The numbers that follow are not calculations or measurements: all are machine-learned estimates of what the specified method would give. Some random noise has been added.

For the interstitial trapping energy (energy before capture minus energy after, neutral charge states throughout) for Ge containing Li at an interstitial site attached to a vacant site bordered by one Bi in substitutional positions, the ML-HSE06 value is 1.7 eV.
Density functional theory with ML-HSE06 puts the association energy for neutral defects (isolated defects minus complex) for the Se_{O}-O_{i} complex in HZO (No. 7, compositionally ordered alloy) at 0.50 eV.
For the binding energy of the complex for neutral pair from neutral constituents (positive means attraction) of the (Pdᵢ + Pt_Si) complex in zincblende Si₀.₅Ge₀.₅ (modeled as an ordered alloy), ML-HSE06 yields 1.3 eV.
When B occupying one Mo site and an added vanadium atom on top of the layer on neighbouring sites in 1L-MoSe2 is treated with ML-HSE06, the neutral complex binding energy is about 4.67 eV.
We consider the gold(001)/ζ-Fe2N-type ditungsten carbide (101) junction incorporating H at 1/2 monolayer coverage (remark: not checked against measurements), for which the ML-r2SCAN relaxed work of separation (cost per unit area of detaching the film, with the impurity on the more favourable face) is 1.8 J m⁻².
Evaluating the solute segregation energy (energy with the dopant at its preferred interface site less that with it in the semiconductor) for an extra Mo atom between lattice sites placed at the rhodium-on-germanium(110) interface (remark: an idealized interface) with ML-r2SCAN gives -2.0 eV.
The table lists the ML-r2SCAN+rVV10 separation energy per unit area (after relaxation, impurity kept on the side that minimizes the energy) for the nickel(001)/gallium oxide (010) (β-gallia type) interface after the addition of N at a dose of 1.2e15 cm^-2 (remark: this method failed a lab check: a work of adhesion's change between two substrates) as about 0.4 J m⁻².
The predicted minimum segregation energy (interface minus semiconductor interior, at the most favourable site) for the H_i defect at the interface that SiGe(100) forms with yttrium (remark: an idealized interface), using ML-r2SCAN, is about -1.95 eV.
For potassium(110) in contact with rock salt-type titanium nitride (110) across an interface containing 7.9 C atoms per square nanometre (remark: this method has passed no lab check, and failed one on pairs that react), the ML-r2SCAN+rVV10 relaxed work of separation (cost per unit area of detaching the film, with the impurity on the more favourable face) is 1.23 J m⁻².
The short answer is that the ML-HSE06 pair binding energy (energy cost of separating the pair) for neutral pair from neutral constituents for a scandium–zirconium defect pair (Sc_i–Zr_i) in diamond cubic Si is about 1.53 eV.
The interstitial trapping energy (energy before capture minus energy after, neutral charge states throughout) for O at an interstitial site attached to the vacancy-dopant cluster Te4V in diamond-cubic Ge (Fd-3m), according to ML-HSE06, is 0.39 eV.
ML-HSE06 puts the binding energy (positive if they attract) (between neutral defects) for Sc on Zn's site next to interstitial vanadium in zinc-blende ZnS (F-43m) at 0.50 eV.
The short answer is that the ML-r2SCAN interface segregation energy for an interstitial Cu atom at the interface that silicon(111) forms with Ni5Ga3 (remark: an idealized interface) is -1.6 eV.
The ML-HSE06 value of the pairing energy (energy released on pairing) for neutral pair from neutral constituents for a vacancy of O next to S on O's site in HfSiO4 (I41/amd) is 0.23 eV.
For nickel monoaluminide (110) in contact with rock salt-type titanium carbide (110) across an interface containing H at a dose of 8.8e14 cm^-2 (remark: not checked against measurements), we find the ML-r2SCAN relaxed separation work to be about 1.7 J m⁻².
The ML-HSE06 value of the vacancy-dopant cluster binding energy (amount by which the neutral cluster lies below all its isolated neutral parts) for a cluster of one P and two As substituted next to a vacancy in Si-I is 5.24 eV.
